1. Ru in hcp Co at 600 K: ML-DFT-r2SCAN free energy of segregation to grain boundaries -0.2 eV
2. interface between V3Rh and Ga2AsP (110): ML-r2SCAN with HSE06 band edges (remark: this method failed a lab check) electron barrier 1.0 eV
3. Rb5AuI4 (space group I4/mmm), (103) surface: ML-r2SCAN+rVV10 ionization potential 4.6 eV
4. Sc2Ir3Cu (space group P63/mmc, No. 194): ML-DFT-r2SCAN formation energy -0.7 eV/atom